Approximate values: calculated results with some random noise added.

Going by approximate HSE, the site energy w.r.t. the main interface site (substitutional, bulk-like Si) for aluminum occupying Ge or Si lattice sites at the interface of Si0.5Ge0.5 on (110)-oriented silicon (1.19×10¹⁴ atoms/cm²) (remark: the alloy is an ordered stand-in) should be about 0.32 eV.
As for substitutional Sb on Si site 1 (3 Ge and 1 Si neighbors) in layer 5 of the a-Ti0.50(Si,Ge)0.50/Si0.5Ge0.5 interface (sample 13), the change in n-type Schottky barrier height with approximate r2SCAN (VASP, relaxed) comes out at about -0.7 eV.
Our approximate r²SCAN estimate of the E_seg,min for fluorine in platinum at 600 K is about -1.16 eV.
The approximate HSE result for the complex binding energy (E_F at the VBM, energy cost of separating the pair) of a Va_N-C_N pair in w-aluminum nitride (remark: C_N(+5) may not be converged) is about -1.39 eV.
The energy on the P site in the third In0.5Ga0.5P atomic layer relative to the main interface site that approximate HSE assigns to tellurium substituted for phosphorus at the interface of In0.5Al0.5P grown on In0.5Ga0.5P(001) (1.55×10¹⁴ atoms/cm²) is about 0.00 eV.
Within the approximate HSE06 + spin-orbit coupling approximation, the CBO (GaSb relative to In0.6875Ga0.3125As0.6875Sb0.3125) for the In0.6875Ga0.3125As0.6875Sb0.3125/GaSb heterojunction (substrate: GaSb(110)) takes the value about 0.76 eV.
Within approximate r2SCAN+rVV10 with HSE06 band edges, the n-type SBH for a Zr3AlN (001)/RbLuO2 (0001) stack (remark: this method failed a lab check: a barrier's change between two metals on one substrate) comes to 4.37 eV.
The (-/+) transition level above the valence band obtained with approximate r²SCAN for a Va_Ga-Mg_Ga pair in monoclinic gallium oxide (remark: Mg_Ga–v_Ga(+1) can rearrange into a lower defect; the host may rearrange around Mg_Ga–v_Ga(+1); Mg_Ga–v_Ga(-1) has rearranged away from the named sites; Mg_Ga–v_Ga can rearrange into a lower defect) is about 1.00 eV.
Our approximate r2SCAN+rVV10 with HSE06 band edges estimate of the CBO (WSi2N4 relative to HfSe3) for the WSi2N4/HfSe3 vdW heterojunction is about 1.50 eV.
Applied to Cr in Pt at 900 K, approximate r²SCAN gives the E_seg,min as -0.04 eV.
Within approximate r2SCAN+rVV10 with HSE06 band edges, the CBO (TeO2 relative to WSe2) for the TeO2/WSe2 vdW heterojunction comes to 0.37 eV.
Approximate r2SCAN with HSE06 band edges | c-BN (001) covered by MoP (remark: this method failed its lab check) | n-type SBH | about 3.1 eV
